Estimates, from a fitted model

Columns: ML-estimated highest Γ-point phonon frequency [cm-1]; ML-estimated thermal conductivity [W/(m K)]
K6CdSiI8Br4: 343, 0.325
Cs2N2Pt: 1073, 1.79
KIF6 (potassium hexafluoroiodate): 570, 0.72
PdK2N2 [#164]: 1060, 3.36
Rb2PdCl4 (rubidium tetrachloropalladate): 328, 1.15
KTaSi3O9 [P-6c2]: 1166, 2.66
PtK2O2: 534, 2.95
CrMgBa2O6: 768, 3.30
AsOs2: 277, 10.7
Sr3CoO4: 534, 2.77
EuCd4P: 189, 1.75
LiNa3Ir2O6: 635, 3.41
K2CuCl4: 324, 1.24
ZnP: 377, 3.11
CoEu2O4: 581, 4.06
In1.97Ga0.03S3 [#166]: 358, 1.83
Pd2CuSe5: 242, 2.69
Zn0.204Ni0.816O2 [#164]: 709, 9.5
Zn2KIO6: 729, 2.40
KS2: 516, 1.28
NiGe6H4Cl2O2: 1854, 1.97
NiK2S2 [#72]: 405, 2.02
Cr2LiRb3O8: 963, 1.43
YH1.54F0.38: 1121, 22.5